Estimates for ideal, clean interfaces

Compound & Functional & Remark & Work of separation W_sep [J/m²] \\
\hline
I4/mmm Hf3Te2 (001)/P6/mmm yttrium disilicide (10-11) interface & ML-predicted r2SCAN+rVV10 & - & 0.45 \\
P-3m1 hafnium ditelluride (0001)/P4/mmm iron palladium (101) interface & ML-predicted r2SCAN+rVV10 & - & 1.1 \\
R-3m PtTe (0001)/R-3m CuRhO2 (10-14) interface & ML-predicted r2SCAN+rVV10 & this method failed a lab check: work of separation & 0.81 \\
Fm-3m Ag(100) on P63/mmc VP(10-10) & ML-predicted r2SCAN+rVV10 & - & 1.82 \\
Im-3m tungsten (110)/I4_1/amd tantalum borate (110) interface & ML-predicted r2SCAN+rVV10 & this method failed a lab check: work of separation & 2.38 \\
cobalt aluminide (110) bonded to baryte-type barium sulfate (100) & ML-predicted r2SCAN+rVV10 & this method failed a lab check: a work of adhesion's change between two substrates & 0.5 \\
I41/a SrZnF4(001) on Fd-3m La2Sn2O7(100) & ML-predicted r2SCAN+rVV10 & - & 0.92 \\
C2/m niobium ditelluride (20-1)/Fm-3m tantalum nitride (100) interface & ML-predicted r2SCAN+rVV10 & - & 1.39 \\
Fd-3m LaRu2 (100)/I4_1/a calcium tungstate (001) interface & ML-predicted r2SCAN+rVV10 & this method failed a lab check: work of separation & 1.47 \\
Fd-3m MgSc2S4(110) on F-43m TmNiSb(110) & ML-predicted r2SCAN+rVV10 & - & 1.33 \\
I-43d yttrium sesquicarbide (110)/P4/nmm bismuth oxyiodide (001) interface & ML-predicted r2SCAN+rVV10 & this method failed a lab check: work of separation & 1.13 \\
P6_3/mmc titanium monoselenide (10-10)/I4/mmm molybdenum disilicide (001) interface & ML-predicted r2SCAN+rVV10 & - & 1.4 \\
P6_3/mmc thulium (0001)/P4_2/nmc zirconia (101) interface & ML-predicted r2SCAN+rVV10 & this method failed a lab check: work of separation & 2.48 \\
Fm-3m YH2(111) on Pmc21 AlInN2(010) [wurtzite (10-10)] & ML-predicted r2SCAN+rVV10 & this method failed a lab check: work of separation & 1.91 \\
P4/mmm TiAl(101) on Ibam V6Si5(110) & ML-predicted r2SCAN+rVV10 & - & 3.76 \\
Fd-3m LaMg2(110) on R-3m KYS2(10-14) & ML-predicted r2SCAN+rVV10 & this method failed a lab check: work of separation & 0.78 \\
Fm-3m Co2MnSi (110)/Fm-3m dirhodium phosphide (100) interface & ML-predicted r2SCAN+rVV10 & - & 4.5 \\
P4/mmm iron platinum (100)/Fm-3m sodium iodide (100) interface & ML-predicted r2SCAN+rVV10 & this method failed a lab check: work of separation & 0.72 \\
R32 trinickel diselenide (11-20)/Pm-3m YPt3 (100) interface & ML-predicted r2SCAN+rVV10 & - & 3.33 \\
Im-3m vanadium (100)/Fm-3m lead telluride (110) interface & ML-predicted r2SCAN+rVV10 & this method failed a lab check: work of separation & 1.92 \\
antimony (0001) bonded to fluorite-type barium fluoride (110) & ML-predicted r2SCAN+rVV10 & this method failed a lab check: a work of adhesion's change between two substrates & 0.2 \\
Fm-3m Pd(110) on Pnma GdAlO3(001) & ML-predicted r2SCAN+rVV10 & this method failed a lab check: work of separation & 1.83 \\
Fm-3m silver (110)/I4/mcm pentaniobium trisilicide (110) interface & ML-predicted r2SCAN+rVV10 & - & 2.74 \\
Pnma nickel monosilicide (001)/P4_32_12 zinc diphosphide (001) interface & ML-predicted r2SCAN+rVV10 & this method failed a lab check: work of separation & 1.63 \\
C2/c Cu6Sn5 (110)/I4/mmm protactinium (101) interface & ML-predicted r2SCAN+rVV10 & - & 3.11 \\
Im-3m tungsten (100)/R-3m barium hexafluoronickelate(IV) (11-20) interface & ML-predicted r2SCAN+rVV10 & this method failed a lab check: work of separation & 4.01 \\
Im-3m iron (110)/P6/mmm tantalum diboride (10-12) interface & ML-predicted r2SCAN+rVV10 & - & 4 \\
I4/mmm TiGa3 (112)/Fm-3m sodium fluoride (100) interface & ML-predicted r2SCAN+rVV10 & this method failed a lab check: work of separation & 0.38 \\
P-4m2 AlGaAs2 (100) [zincblende (110)]/Ia-3 lanthanum oxide (110) interface & ML-predicted r2SCAN+rVV10 & - & 1.86 \\
Fddd titanium digermanide (111)/P6/mmm magnesium diboride (10-10) interface & ML-predicted r2SCAN+rVV10 & - & 2.33 \\
titanium (0001) bonded to TaN-terminated tantalum nitride (10−11) (tungsten carbide type) & ML-predicted r2SCAN+rVV10 & this method has passed no lab check, and failed one on pairs that react & 4.89 \\
P6_3/mmc Ti2InN (0001)/Pm-3m LaPb3 (111) interface & ML-predicted r2SCAN+rVV10 & - & 2.83 \\